Estimates, from a fitted model

ML-estimated average atomic volume [Å³/atom]:
Cl₃H₃K₂O₅Os 17.78
triclinic Li₂Mo₂S₁₀W (space group P1̄, No. 2) 21.8
Sr2Zn2TeBr2O6 17.97
BaMgO₈Se₂ 13.97
tetragonal K₆.₉₄Li₀.₀₆Br₃O₂ (space group I4/mmm, No. 139) 29.8
CuLi₂ 15.46
KLiNd₂O₁₆W₄ 13.31
CsSr2Gd3Si7O21 14.16
CoCu2O12Te 15.05
Nd4Cu6Mo9O36 14.92
BrCr2GdO9 (space group Pbcm) 15.32
As₂F₁₃OYZn 14.01
NaAlSi₂O₆·H₂O 11.57
C₂H₈SbO₄N₄F 9.75
BiCrF₆ 14.27
Rb₂Si₀.₉C₀.₁H₆ 15.35
Ba₃Cs₂F₁₂Sr₂ 20.9
H6MoSN2Cl3O (space group P21/c) 14.36
O₄SeSiSm₂ 14.91
Hg₅Zn₆ 18.79
rhombohedral CsO₂Sc (space group R3̄m, No. 166) 17.12
Ba₈CaSe₆Sm₆Te₁₂ 35.0
BaC₁₀F₄O 12.93
BaSi0.4Ge0.6F6 13.56